Surrogate-model predictions

According to estimated r2SCAN+rVV10, Al(111)/MoB(112) (α-MoB structure) (remark: this method has passed no lab check, and failed one on pairs that react) has a reversible work per unit area to separate the interface into two free surfaces of 3.07 J/m^2. According to estimated r2SCAN+rVV10, TiIr$_3$(111) (Pm$\bar{3}$m) covered by HfTe$_2$(0001) (P$\bar{3}$m1) has a work per unit area to separate the interface into two free surfaces of 1.35 J/m^2. At the estimated r2SCAN+rVV10 level, LaSn$_3$(110) (Pm$\bar{3}$m) covered by HfTe$_5$(010) (Cmcm) shows a work per unit area to separate the interface into two free surfaces of 0.72 J/m^2. At the estimated r2SCAN+rVV10 level, CsN$_3$(112) (I4/mcm) covered by MnO(100) (Fm$\bar{3}$m) shows a work per unit area to separate the interface into two free surfaces of 0.62 J/m^2. At the estimated r2SCAN+rVV10 level, R32 Ni3Se2(10-11) on Pnma SrNbO3(010) shows a work per unit area to separate the interface into two free surfaces of 1.58 J/m^2. According to estimated r2SCAN+rVV10, Fm-3m Pt(100) on P-3m1 MgCl2(0001) (remark: this method failed a lab check: work of separation) has a work per unit area to separate the interface into two free surfaces of 0.32 J/m^2. According to estimated r2SCAN+rVV10, TiAl(101)/LaGaO$_3$(100) (orthorhombic perovskite structure) (remark: this method failed a lab check: a work of adhesion's change between two substrates) has a reversible work per unit area to separate the interface into two free surfaces of 2.43 J/m^2. At the estimated r2SCAN+rVV10 level, GaAs(111)A (F$\bar{4}$3m) covered by Ti$_5$Al$_2$C$_3$(0001) (R$\bar{3}$m) (remark: this method failed a lab check: work of separation) shows a work per unit area to separate the interface into two free surfaces of 2.98 J/m^2. At the estimated r2SCAN+rVV10 level, Pm-3m NdZn(100) on I-42m Cu2CdSnS4(001) (remark: this method failed a lab check: work of separation) shows a work per unit area to separate the interface into two free surfaces of 2.73 J/m^2. According to estimated r2SCAN+rVV10, NaF(100) (Fm$\bar{3}$m) covered by K$_2$PdCl$_4$(001) (P4/mmm) has a work per unit area to separate the interface into two free surfaces of 0.23 J/m^2. According to estimated r2SCAN+rVV10, ZnSnAs$_2$(110) (I$\bar{4}$2d) covered by CdGeAs$_2$(110) (I$\bar{4}$2d) has a work per unit area to separate the interface into two free surfaces of 1.47 J/m^2. According to estimated r2SCAN+rVV10, CaSnO$_3$(100) (Pnma) covered by ThRh$_3$(110) (Pm$\bar{3}$m) (remark: this method failed a lab check: work of separation) has a work per unit area to separate the interface into two free surfaces of 2.78 J/m^2. According to estimated r2SCAN+rVV10, Cmcm NiB(010) on R-3m SnSb2Te4(0001) (remark: this method failed a lab check: work of separation) has a work per unit area to separate the interface into two free surfaces of 0.88 J/m^2. According to estimated r2SCAN+rVV10, P-3m1 Ge2As2Te5(0001) on Pnma Cd2GeAs4(100) has a work per unit area to separate the interface into two free surfaces of 0.49 J/m^2. According to estimated r2SCAN+rVV10, MgTe(11$\bar{2}$0) (P6$_3$mc) covered by LaPt$_2$(110) (Fd$\bar{3}$m) (remark: this method failed a lab check: work of separation) has a work per unit area to separate the interface into two free surfaces of 1.31 J/m^2. According to estimated r2SCAN+rVV10, Pd$_3$P$_2$S$_8$(0001) (P$\bar{3}$m1) covered by CaMg$_2$As$_2$(0001) (P$\bar{3}$m1) has a work per unit area to separate the interface into two free surfaces of 0.25 J/m^2.